formula & space group & system & method & remark & result \\
\hline
orthorhombic Sr6GaAl2 & Immm, no. 71 & neutral strontium vacancy, Sr-rich & ML-r2SCAN meta-GGA & - & formation enthalpy 1.23 eV \\
orthorhombic BaB5O7F3 & Cmc2_1, no. 36 & - & ML-r2SCAN meta-GGA & - & modulus of elasticity in shear 26.3 GPa \\
amorphous Ag97H3 (2.243 g/cm3) & - & - & ML-r2SCAN+rVV10 & a learned potential made the glass & energy of formation 0.04 eV per atom \\
monoclinic SrZnCo2F8 & P2/m, no. 10 & neutral fluorine vacancy, F-rich & ML-r2SCAN+U & - & formation enthalpy 5.42 eV \\
orthorhombic CaYAuSe2S & Cmcm, no. 63 & (010) surface, from the bulk band edges & ML-HSE06 hybrid DFT & - & ionization energy 4.21 eV \\
Ag6SbAsS6 & R3 & - & ML-r2SCAN meta-GGA & - & effective hole mass 1.03 m_0 \\
In0.0625Ga0.9375As0.5Sb0.5/Si0.625Ge0.375 on In0.1875Al0.8125P(001) & - & - & ML-HSE06 with spin–orbit coupling & this method failed a lab check & CBM of Si0.625Ge0.375 relative to In0.0625Ga0.9375As0.5Sb0.5 -0.22 eV \\
amorphous La95Ni5 oxide & - & - & ML-r2SCAN+rVV10 & a learned potential made the glass & density 6.20 g/cm³ \\
In(101)/BaWO4(101) & - & - & ML-r2SCAN+rVV10 with HSE06 band edges & - & electron injection barrier 2.24 eV \\
LaSeF(10-10) on top of Rh2P(100) & - & - & ML-r2SCAN+rVV10 & this method failed a lab check & interfacial work of separation 1.36 J m-2 \\
ScNiO3 & Pnma & - & ML-r2SCAN+U and HSE06 & - & ε_s 20.7 \\
a-La0.7Si0.3O1.65/Si interface & - & - & ML-r2SCAN with hybrid band edges & a learned potential made the glass; this method failed a lab check & CBM of La0.7Si0.3O1.65 relative to Si 2.29 eV \\